- SrGdS2 [R-3m, No. 166], (10-11) surface plane: ML-r²SCAN work function 2.7 eV
- Ti6NiPtS11 [Pm, No. 6], Va_S migration, ion charge: -2, path: the easiest: ML-HSE06 on a learned potential's paths migration barrier 1.6 eV
- ScRh2B3 [Cmcm, No. 63], (130) surface plane: an ML model of the study of adsorption in HSE06+D4 (starting from r2SCAN's structures) adsorption energy of H by HSE06+D4 -0.9 eV
- Ta-terminated TaN (0001) (tungsten carbide structure)–Y (0001) interface: ML-r2SCAN+rVV10 (remark: this method failed a lab check) work of separation 3.6 J/m²
- InZn2O2(PO4) [Pnma, No. 62], (210) surface plane: ML-r²SCAN surface energy 0.9 J/m2
- BaLa4Cr4TiO15 [Cmmm, No. 65]: ML-r2SCAN+U hole mass 6 m_e
- SiTe2 (0001)/RbErS2 (10-14) interface: ML-r2SCAN+rVV10 with HSE06 band edges (remark: this method failed a lab check; 4f levels left out) electron barrier 2.6 eV
- Rb2Cr3O10 [R-3, No. 148]: ML-r²SCAN mean electron effective mass 17 m_e